Formula & Symmetry & Method & Result \\
\hline
TaAgTe4 & P2/m, No. 10 & ML-r2SCAN+rVV10 & ħω_p 2.00 eV \\
WIrSnNi3Fe2 & P21/m, No. 11 & ML-DFT-r2SCAN & ħω_p 2.80 eV \\
L12 MgPt3 & - & ML-DFT-r2SCAN & ħω_p 6.32 eV \\
HfErN2 & P63/mmc, No. 194 & ML-r2SCAN+rVV10 & ħω_p 4.48 eV \\
Ga2PdCa2 & C2/m, No. 12 & ML-DFT-r2SCAN & ħω_p 3.58 eV \\
Zn4Mg4La5 & I4/m, No. 87 & ML-DFT-r2SCAN & ħω_p 2.34 eV \\
Y4PS3 & I4/mmm, No. 139 & ML-DFT-r2SCAN & intraband plasma energy at the r2SCAN level 5.60 eV \\
RuNiCoW & Pmmm, No. 47 & ML-DFT-r2SCAN & ħω_p 3.92 eV \\
Mn3RhHf4 & Pmm2, No. 25 & ML-DFT-r2SCAN & ħω_p 2.35 eV \\
Hf4TaTi2BiB5C4 & Cm & ML-DFT-r2SCAN & ħω_p 3.56 eV \\
Re2RhPt & Cmmm, No. 65 & ML-DFT-r2SCAN & ħω_p 6.72 eV \\
AlAuV & P4/nmm, No. 129 & ML-DFT-r2SCAN & ħω_p 3.96 eV \\